Neural-network predictions (not simulated directly):

| Formula | Symmetry | Theory | Remark | Result |
|---|---|---|---|---|
| RhPdAl2 | Fm-3m | ML-DFT-r2SCAN | - | bulk elastic modulus 190 GPa |
| Sr0.5Pb0.5SnO3/La0.5Y0.5LuO3 heterojunction on a (001) LaScO3 substrate | - | an ML model of a dielectric-dependent hybrid + spin-orbit coupling | this method failed a lab check | VBO (Sr0.5Pb0.5SnO3 relative to La0.5Y0.5LuO3) -0.1 eV |
| ScGaAs2 | P1 | ML-DFT-r2SCAN | - | isotopically pure average lattice thermal conductivity at 300 K (r2SCAN, BTE) 4 W/m-K |
| Pb3TiO6 | Cc | ML-r²SCAN, over all directions | - | m_e* 1.1 m_e |